# ML estimates (not first-principles results)

Within ML-DFT (r2SCAN), Pd2Sn4Ni22Co2U3 [No. 123] is found to have a plasma frequency of 2.06 eV.